Surrogate-model predictions

Task: estimate the surrogate r2SCAN+rVV10 result for body-centered cubic radium(100) on top of B3 beryllium telluride (100) (remark: this method failed a lab check: work of separation).
Answer: W_sep 0.96 J m-2

Q: What does surrogate r2SCAN+rVV10 give for Fm-3m Co(100) on I-42m Cu2CdGeTe4(001) (remark: this method failed a lab check: work of separation)?
A: The W_sep is 2.15 J m-2.

Task: estimate the surrogate r2SCAN+rVV10 result for cubic iron(110) on top of hexagonal Ti2InN(0001).
Answer: W_sep 5.02 J m-2

Q: What does surrogate r2SCAN+rVV10 give for hexagonal yttrium disilicide (10-11) on top of anticotunnite cesium sulfide (100) (remark: this method failed a lab check: work of separation)?
A: The W_sep is 0.36 J m-2.

Task: estimate the surrogate r2SCAN+rVV10 result for the scandium(0001)–gallium oxide (11−20) (corundum type) interface (remark: this method failed a lab check: a work of adhesion's change between two substrates).
Answer: W_sep 3.92 J m-2

Task: estimate the surrogate r2SCAN+rVV10 result for hexagonal Ti3Se4(10-10) on top of face-centered cubic lead(100).
Answer: W_sep 0.85 J m-2

Q: What does surrogate r2SCAN+rVV10 give for tetragonal Y2BiO2(103) on top of hexagonal AuSn(10-10)?
A: The W_sep is 0.88 J m-2.

Task: estimate the surrogate r2SCAN+rVV10 result for CuZn(110) on V-ended V2AlC(0001) (211 MAX structure) (remark: this method has passed no lab check, and failed one on pairs that react).
Answer: W_sep 4.09 J m-2

Q: What does surrogate r2SCAN+rVV10 give for hexagonal Ta5N6(0001) on top of antifluorite sodium oxide (111) (remark: this method failed a lab check: work of separation)?
A: The W_sep is 1.11 J m-2.

Task: estimate the surrogate r2SCAN+rVV10 result for face-centered cubic actinium(111) on top of orthorhombic Ti9Se2(100).
Answer: W_sep 2.35 J m-2

Task: estimate the surrogate r2SCAN+rVV10 result for trigonal dititanium oxide (0001) on top of L12 VRh3(111).
Answer: W_sep 5.6 J m-2

Q: What does surrogate r2SCAN+rVV10 give for hexagonal manganese antimonide (10-11) on top of tetragonal K2MgH4(001) (remark: this method failed a lab check: work of separation)?
A: The W_sep is 0.48 J m-2.

Task: estimate the surrogate r2SCAN+rVV10 result for hexagonal vanadium aluminum carbide (0001) on top of trigonal magnesium bromide (0001) (remark: this method failed a lab check: work of separation).
Answer: W_sep 0.31 J m-2

Q: What does surrogate r2SCAN+rVV10 give for Fd-3m ZnGa2O4(100) on Pbam PbZrO3(001)?
A: The W_sep is 1.94 J m-2.

Q: What does surrogate r2SCAN+rVV10 give for α-Th(110) on top of cubic ScPt3(111)?
A: The W_sep is 3.81 J m-2.

Task: estimate the surrogate r2SCAN+rVV10 result for Im-3m Nb(100) on I4/mmm Pt2Si(101).
Answer: W_sep 4.12 J m-2

Task: estimate the surrogate r2SCAN+rVV10 result for cubic nickel monoaluminide (110) on top of rhombohedral Pd20Te7(01-12).
Answer: W_sep 2.83 J m-2

Task: estimate the surrogate r2SCAN+rVV10 result for hexagonal zirconium diboride (10-11) on top of hexagonal close-packed lutetium(0001).
Answer: W_sep 3.28 J m-2

Task: estimate the surrogate r2SCAN+rVV10 result for cubic NiMnSb(110) on top of CuAu-I-type platinum manganese (001).
Answer: W_sep 2.97 J m-2

Task: estimate the surrogate r2SCAN+rVV10 result for cubic LuMg(100) on top of trigonal silicon nitride (10-10) (remark: this method failed a lab check: work of separation).
Answer: W_sep 3.34 J m-2

Q: What does surrogate r2SCAN+rVV10 give for tetragonal NbPd3(001) on top of cubic titanium carbide (100)?
A: The W_sep is 3.3 J m-2.

Q: What does surrogate r2SCAN+rVV10 give for cubic SiC2N4(100) on top of B1 cadmium oxide (100)?
A: The W_sep is 1.29 J m-2.

Q: What does surrogate r2SCAN+rVV10 give for hexagonal LiPd(10-11) on top of monoclinic yttrium disilicate (110) (remark: this method failed a lab check: work of separation)?
A: The W_sep is 1.48 J m-2.

Task: estimate the surrogate r2SCAN+rVV10 result for R-3m Sb(0001) on Pm-3m RuAl(100).
Answer: W_sep 3.31 J m-2